Crystal  Space group  Functional  Imaginary dielectric function ε_2 (interband only) at 1.25 eV
Mn4Al  Fmmm, orthorhombic  ML-r²SCAN  25.8